All results below come from a machine-learned surrogate that estimates what the named method would give; none is a calculation or measurement. Some random noise has been added.

With exchange and correlation described by estimated HSE06, the trapping energy (energy released when the neutral cluster binds one more neutral interstitial) for the defect in Si (Fd-3m) made by adding one Cl atom in an interstitial position to a vacancy with three Ga on neighbouring lattice sites is 5.19 eV.
For the pair binding strength (energy by which the neutral pair lies below its separate neutral constituents) of an interstitial S atom adjacent to Sb on the In sublattice in In0.5Ga0.5As, with In and Ga in alternate (001) planes (the real alloy is mostly random), estimated HSE06 yields 0.3 eV.
The value we adopt for the estimated r2SCAN work of separation (relaxed, with the impurity staying on whichever surface gives the lower energy) of Rh(111) in contact with wurtzite-type ZnO(10-10) across an interface containing C at 0.31 monolayer coverage (remark: not checked against measurements) is about 1.2 J/m2.
Evaluating the minimum segregation energy (interface minus semiconductor interior, at the most favourable site) for an interface between Y3Si5 and SiGe(001) containing a substitutional Zn atom (remark: an idealized interface) with estimated r2SCAN gives about -1.55 eV.
The estimated HSE06 value of the binding energy (energy released when two neutral defects form a neutral pair) for a vacant La site next to one Ag atom in place of a host La atom in La2O3 is -0.9 eV.
For a pair of adjacent defects in Si3N4 comprising one Hf atom in an interstitial position and S substituting for N (remark: all defects neutral), we find the estimated HSE06 defect-pair binding energy to be about 0.13 eV.
Estimated r2SCAN | Bi at a site normally held by Si at the boundary between Si(001) and a film of NiGe (remark: an idealized interface) | bulk-to-interface transfer energy (dopant energy at the best interface site minus that in the semiconductor) | -0.71 eV
Question: For the Ni(111)/zircon-type ZrSiO4(101) interface after the addition of an amount of O equivalent to 0.55 ML (remark: this method failed a lab check: a work of adhesion's change between two substrates), what is the relaxed separation work in estimated r2SCAN+rVV10? Answer: 0.7 J/m2.
In the case of O at an interstitial site and Pd occupying one Ge site on neighbouring sites in SiGe (F-43m), the neutral binding energy (referenced to the two isolated neutral defects, positive if pairing is favoured) from estimated HSE06 is 0.53 eV.
Turning to a complex of an interstitial H atom and Br on the Ge sublattice at nearest-neighbour separation in SiGe, ordered as zinc blende (the real alloy is random), the estimated HSE06 defect binding energy (pair and separate parts all uncharged, positive means bound) amounts to about 2.3 eV.
Entry for a vacancy whose nearest neighbours include one P in Ge (Fd-3m) with a single Au interstitial attached: estimated HSE06 interstitial detachment energy (cost of moving the added interstitial far from the cluster, all species neutral) = 4.6 eV.
As for the Ir(111)-on-baddeleyite-type ZrO2(111) interface carrying 8.1e14 H atoms per square centimetre (remark: not checked against measurements), the relaxed work of separation (cost per unit area of detaching the film, with the impurity on the more favourable face) with estimated r2SCAN comes out at 0.3 J/m2.
Result for Cu(111) in contact with B-ended aluminium diboride-type NbB2(0001) across an interface containing 6.7 atoms of C per square nanometre (remark: this method has passed no lab check, and failed one on pairs that react), estimated r2SCAN+rVV10 level, work of separation (relaxed, with the impurity staying on whichever surface gives the lower energy): 2.1 J/m2.
